Machine-learning estimates, not calculations

When a film of Cu3Al (021) on Ga2Te5 (101) is calculated with estimated r2SCAN+rVV10 (remark: this method failed a lab check: work of separation), the work of separation is 1.1 J/m². When a film of Ba2CaWO6 (101) on CaI2 (0001) is calculated with estimated r2SCAN+rVV10, the work of separation is 0.3 J/m².